* BeZnO2 (beryllium zinc oxide) (space group P-4m2), (112) surface plane: ML-r²SCAN+rVV10 ionisation energy 6.51 eV
* Cu4Ti4AsPO (space group P23): ML-r²SCAN ρ(300 K) 99 μΩ cm
* L12 Fe3Ge, migration of the iron interstitial, path: the easiest: ML-r²SCAN on a learned potential's paths barrier height for migration 0.44 eV
* Cs-Cd-Bi compound Cs4CdBi2 (space group C2221): ML-r²SCAN+rVV10 m_e* 0.218 m₀